crystalline Ta3Ru on amorphous ZrO2 with 2 O/nm² between them | ML-r2SCAN (remark: a learned potential made the glass) | work of separation W_sep without relaxation: 3.67 J m-2
BiTi₃N (Pm-3m, #221), (110)-oriented surface | ML-r2SCAN | surface energy: 1.31 J m-2
amorphous La₀.₆₄Si₀.₂₇Y₀.₀₉O₁.₆₃₅ | ML-HSE06 (remark: a learned potential made the glass) | predicted band gap (tail states included): 5.29 eV
ZrRhIn5 (P4/mmm), (212) surface | ML-r2SCAN | surface energy: 0.88 J m-2
amorphous HfNaSrOxNy (Hf:Na:Sr = 75:13:12, O:N = 59:41) | ML-r2SCAN (remark: a learned potential made the glass) | static relative permittivity ε_r: 19.6
Rb2F3 (C2/m) | ML-r2SCAN | CBM effective mass: 14.5 mₑ
amorphous As49Al45Ti6 oxide | ML-r2SCAN (remark: a learned potential made the glass) | predicted band gap (tail states included): 3.36 eV
CaNa₄H₆ (Cmcm, #63) | ML-r2SCAN | hole eff. mass: 2.66 mₑ
amorphous Bi₀.₃₇Pb₀.₃₂Ge₀.₂₂W₀.₀₉O₁.₅₈₅ | ML-r2SCAN (remark: a learned potential made the glass) | static relative permittivity ε_r: 19.8
strontium in copper at 450 K | ML-r2SCAN | ΔG_seg at grain boundaries: -1.99 eV
PtMn₄Hf₅ (P4/mmm, #123), neutral point defect V_Mn, Mn-rich regime | ML-r2SCAN | defect formation energy: 1.31 eV
I41/amd TiO2(101) on Fd-3m Mg2GeO4(110) | ML-r2SCAN+rVV10 with HSE06 band edges | E_v(film) - E_v(substrate): 0.09 eV
KSbF₅ (Cm, #8) | ML-r2SCAN | hole eff. mass: 7.8 mₑ
Ir₄Zr₄C₈I (Immm, #71), (110)-oriented surface | an ML model of the study of adsorption in HSE06 (starting from r2SCAN's structures) | O adsorption energy (HSE06): -0.48 eV
Ru₃Mn₃V₂ (R3m, #160) | ML-r2SCAN | predicted band-gap energy: 0.00 eV
amorphous ZrHfLaMgOxNy (Zr:Hf:La:Mg = 45:22:20:13, O:N = 55:45) | ML-r2SCAN+rVV10 (remark: a learned potential made the glass) | formation energy relative to the pure elements: -2.67 eV/atom
InPdTi₂ (P2₁/m, #11) | ML-r2SCAN | ħω_p: 2.56 eV
WB2 (P63/mmc), B migration by the vacancy mechanism, path: the easiest | ML-r2SCAN on a learned potential's paths | migration energy: 1.22 eV
SiGe(110) covered by ScAs | ML-r2SCAN with HSE06 band edges (remark: this method failed a lab check) | φ_Bn: 0.63 eV
amorphous Zr₀.₄₆Te₀.₁₈Se₀.₃₁S₀.₀₅ | ML-r2SCAN+rVV10 (remark: a learned potential made the glass) | formation energy relative to the pure elements: -1.07 eV/atom
Zr₄MgN₅ (I4/m, #87) | ML-r2SCAN | heat of formation: -1.84 eV/atom
Rh₃Co₁₀Ga₃Mn (R-3m, #166) | ML-r2SCAN | shear modulus: 88 GPa
K4As2O7 (P63/mmc) | ML-r2SCAN | hole eff. mass: 4.5 mₑ
Ta5Nb15Si12 (Pm) | ML-r2SCAN, quasi-harmonic to first order | r2SCAN-calculated average linear thermal expansivity at T = 300 K: 6.5 ×10⁻⁶ K⁻¹